# Surrogate-model predictions (not calculations)

We ran ML-r2SCAN on crystalline Zr3HfC4 on amorphous Al2O3 (remark: a learned potential made the glass; this method failed a lab check) and found that its effective workfunction Φ$_{eff}$ is 4.50 eV.

We ran ML-r2SCAN on InPb$_{4}$Te$_{5}$ (space group I4/mmm, tetragonal) and found that its room-temperature resistivity is 101 uOhm cm.

When the BiO$_{2}$(100)/Xe(100) heterointerface is calculated with ML-r²SCAN+rVV10 with HSE06 band edges, the valence-band offset (BiO$_{2}$ minus Xe) is 1.66 eV.

We ran ML-r²SCAN+rVV10 on amorphous B58Al28Y14 oxide (remark: a learned potential made the glass) and found that its mass density (ρ) is 2.89 g/cm3.